Formula  Symmetry  System  Functional  Remark  Result
BrCa2ClF2  P4mm  (104)-oriented surface, from the bulk band edges  ML-HSE06  -  ionization potential 7.71 eV
Cu3Au(111)/CuAl2-structured Ta2B(101)  -  -  ML-r2SCAN+rVV10  this method failed a lab check  work of separation (WoS) 3.76 J/m^2
Mg2O4Si  Pnma  neutral vacant O site (VO), O-rich  ML-r²SCAN  -  defect formation energy 6.43 eV
As solute in hcp Co at 900 K  -  -  ML-r²SCAN  -  GB segregation free energy -0.48 eV
Li3Na3O9Tm4  R3m  (11-20)-oriented surface  ML-r²SCAN  -  specific surface energy 1.18 J/m^2
Ca3Cd6As4P2F3  P-1  (01-2) surface  ML-r²SCAN  -  specific surface energy 0.52 J/m^2
CaCrMnO4  Pc  (010)-oriented surface, from the bulk band edges  ML-r2SCAN+U  -  ionization potential 5.01 eV
amorphous Ge0.29Sb0.33Se0.16S0.22  -  -  ML-r2SCAN+rVV10  a learned potential made the glass  Young's modulus E 30.8 GPa
amorphous boron phosphorus lanthanum oxynitride (P/(B+P+La) = 0.3, La/(B+P+La) = 0.05, N/(N+O) = 0.24)  -  -  ML-r²SCAN  a learned potential made the glass  static dielectric constant 5.31
NiO6Sn2Zn  R3  -  ML-r2SCAN+U and HSE06  -  static dielectric constant ε0 11.9
Ba2O16Zr7  R-3  substitutional Dy on the Ba site (DyBa), at the chemical potential limit most favorable to the defect  ML-r2SCAN with HSE06 band edges  further charges may be stable  defect formation energy with EF halfway between the VBM and CBM -1.59 eV
RhIn–α-Ga2O3(11-20) interface  -  -  ML-r²SCAN  -  specific interfacial energy 1.28 J/m^2